Machine-learning estimates, not calculations

zinc-blende GaAs, interstitial Al in the 0 charge state by ML-estimated r2SCAN -> long-range migration barrier 1.16 eV
crystalline InGaZnO4, with Ga and Zn ordered in rows, Nb interstitial carrying total charge +5 by estimated r2SCAN -> migration energy 1.78 eV
3C-SiC, +2 state of Ti atom at an interstitial site by surrogate r2SCAN -> migration barrier 2.43 eV
Hf0.5Zr0.5O2 in hafnia's polar orthorhombic form, with Hf and Zr in alternate (001) planes, one Fe atom in place of a host Hf atom adjacent to F on the O sublattice by ML-predicted HSE06 -> pair binding energy at total charge -5 0.41 eV
c-BAs, single Be atom replacing B with Br substituting for As as its nearest neighbour by surrogate HSE06 (remark: shallow levels aren't counted) -> ε(0/-1) above the valence band maximum 1.74 eV
wurtzite GaN, C on Ga's site next to interstitial Li by ML-HSE06 -> binding energy, neutral complex from neutral partners 0.95 eV
m-HfO2, interstitial Be atom directly beside C at a site normally held by Hf by surrogate HSE06 (remark: shallow levels aren't counted) -> ε(+3/+2) above the valence band maximum 0.1 eV
wurtzite AlN (P63mc), one Te atom in place of a host N atom directly beside one Zn atom in place of a host Al atom by ML-predicted HSE06 -> binding energy (positive if they attract) (between neutral defects) 5.57 eV